Ta6SeS in P4mm, (001) surface
functional: ML-r²SCAN
surface energy per unit area: 0.16 J m-2

CuNb₂O₆ (copper niobate) in Pbam, (010) slab
functional: ML-r²SCAN
surface energy per unit area: 0.74 J m-2

Y8CrV7O32 in P1, (111) surface
functional: ML-r²SCAN
surface energy per unit area: 0.71 J m-2

Fe₄Co₃Nb(321) in Im3̄m
functional: ML-r²SCAN
surface energy per unit area: 2.66 J m-2

Ni₂Sb₂Se₅(320) in P2/m
functional: ML-r²SCAN+rVV10
surface energy per unit area: 0.37 J m-2

ZnGa₂GeP₄(102) in I4̄2m
functional: ML-r²SCAN
surface energy per unit area: 0.93 J m-2

CuTi₂S₄(310) in Fd3̄m
functional: ML-r²SCAN
surface energy per unit area: 0.68 J m-2

(NO)(AsF₆) (nitrosonium hexafluoroarsenate) in P1, (100) slab
functional: ML-r²SCAN+rVV10
surface energy per unit area: 0.19 J m-2